* ML HfSe2 on an Os(10-10) electrode: ML-r²SCAN+rVV10 with HSE06 band edges (remark: this method failed a lab check) electron barrier 0.4 eV
* ML ZrS3 on an AuIn2(111) electrode: ML-r²SCAN+rVV10 with HSE06 band edges (remark: this method failed a lab check) electron barrier 0.1 eV
* ML antimonene on a Zr(10-10) electrode: ML-r²SCAN+rVV10 with HSE06 band edges (remark: this method failed a lab check) electron barrier 1.2 eV
* ML GaSe on a Ru(0001) electrode: ML-r²SCAN+rVV10 with HSE06 band edges (remark: this method failed a lab check) electron barrier 0.9 eV